compound  functional  remark  metal gate effective work function [eV]
amorphous alumina–largely disordered calcium interface, interfacial oxygen 7 nm⁻²  ML-r²SCAN  a learned potential made the glass; this method failed a lab check  3.11